Estimates, from a fitted model

# ML-estimated bandgap [eV]; ML-estimated volume per atom [Å³ per atom]
Fe$_2$Sn$_2$BiCl$_{17}$ is 2.26, 27.8
Rb$_2$Y$_2$MgSn$_3$Se$_{11}$ is 1.78, 29.9
Ca$_2$NbO$_3$N is 2.35, 13.43
Ag$_2$Al$_2$S$_3$Rh$_2$F$_8$ is 2.45, 14.02
CsSmSn0.95Ge0.05Se4 (P212121) is 1.97, 32.8
Al1 As2 O8 Sm1 is 5.04, 12.59
Ir$_{0.993}$Pt$_{0.009}$Zn$_{0.006}$Sb$_{0.993}$S$_{0.993}$ is 1.33, 18.21
V$_4$Na$_2$O$_{11}$ is 1.22, 12.32
Li4CaAs0.5P1.5 is 2.03, 17.25
CuGa0.56Cr0.44Se2 is 1.18, 21.3
Sc$_{0.85}$Yb$_{0.15}$PdBi is 0.14, 22.3
CuSbSO is 1.48, 16.29
FeP$_2$PbO$_7$ is 3.27, 12.60
MnCr$_{1.8}$Dy$_{0.2}$S$_4$ is 1.45, 18.54
BiPtAgTe3 is 0.04, 26.9
Zn$_{0.12}$Cd$_{0.88}$Se is 1.79, 27.4
Ga$_{1.95}$Cu$_{0.1}$S$_{2.9}$ is 2.67, 21.4
C$_3$Zr$_6$N$_{11}$ (P4bm) is 2.94, 12.56
Sr$_{1.94}$Ba$_{0.06}$CaWO$_6$ (P2$_1$/c) is 3.55, 13.94
AgGeIrSe4 (Imma) is 0.78, 21.6
potassium trichlorostannate is 3.53, 30.0
BiZnB$_5$O$_{10}$ (P2$_1$/c) is 3.83, 9.77
Na$_{0.7}$Li$_{1.3}$CaV$_4$O$_{12}$ is 2.89, 13.55
ScClSe0.92Te0.08 is 2.05, 25.3